Learned estimates of DFT results for known or invented materials:

crystal  space group  method  maximum shear piezoelectric charge constant [pC/N]
monoclinic ordered ZnGeSb0.5As1.5  C2, no. 5  ML-r²SCAN  3.5
Zn3Sn2O7  Cmc21  ML-r²SCAN  6.5
ZnAl2TeO3  P1  ML-r²SCAN  7.9
tetragonal SrLaVO4  I4mm, no. 107  ML-r2SCAN+U and HSE06  5.5
monoclinic HfMn2AgMo2O12  C2, no. 5  ML-r2SCAN+U and HSE06  11.4
triclinic BaAg2SnTe3S  P1, no. 1  ML-r2SCAN+rVV10 and r2SCAN  48
monoclinic Ca2TeO5  C2, no. 5  ML-r²SCAN  13.8
tetragonal Ag2LiTaSe4  P-42m, no. 111  ML-r2SCAN+rVV10 and r2SCAN  9.8
rhombohedral MgBe4In2Ge3O14  R3, no. 146  ML-r²SCAN  2.67
Ca3SrMg4F16  Cm  ML-r²SCAN  17.4
trigonal Be2ZnP2  P3m1, no. 156  ML-r²SCAN  17.8
orthorhombic BaSrZnP2  Cmc21, no. 36  ML-r2SCAN+rVV10 and r2SCAN  61
MgHg2Zn2S5  I-4m2  ML-r2SCAN+rVV10 and r2SCAN  16.6
orthorhombic La6MgSn2S14  Imm2, no. 44  ML-r2SCAN and PBEsol+U  38
triclinic MgGaAlTe2Se2  P1, no. 1  ML-r2SCAN+rVV10 and r2SCAN  7.1
Mg2TeS  P-4m2  ML-r²SCAN  9.6
Pb3SiO5  P21  ML-r²SCAN  12.5
tetragonal CaSnAs2  I-42d, no. 122  ML-r²SCAN  112
orthorhombic ordered Sr0.5Ca1.5Sn  Pmc21, no. 26  ML-r²SCAN  7.2
MnZn4Ge4Sb2As10  C2  ML-r²SCAN  2.51
orthorhombic SrFe4O7  Pmn21, no. 31  ML-r²SCAN  23.8
hexagonal KSrP3O9  P-6c2, no. 188  ML-r²SCAN  3.13
cubic MgBa3O4  P-43m, no. 215  ML-r²SCAN  37
hexagonal KMgV3O9  P-6c2, no. 188  ML-r²SCAN  3.24
tetragonal WOF4  I4, no. 79  ML-r2SCAN+rVV10 and r2SCAN  22.2
AgZn2GaSe4  I-42m  ML-r²SCAN  2.13
Sr8GaBi3Sb4Pb4  C2  ML-r2SCAN+rVV10 and r2SCAN  8.9
orthorhombic Li3AlGeO5  Pna21, no. 33  ML-r²SCAN  9.9
orthorhombic MgFeON  Pca21, no. 29  ML-r²SCAN  12.8
monoclinic Ag2CdSiS3O  Cm, no. 8  ML-r2SCAN+rVV10 and r2SCAN  22.4
orthorhombic CsTaB2O6  Pmn21, no. 31  ML-r²SCAN  12.6
hexagonal BaTiSn3O9  P-6c2, no. 188  ML-r²SCAN  1.63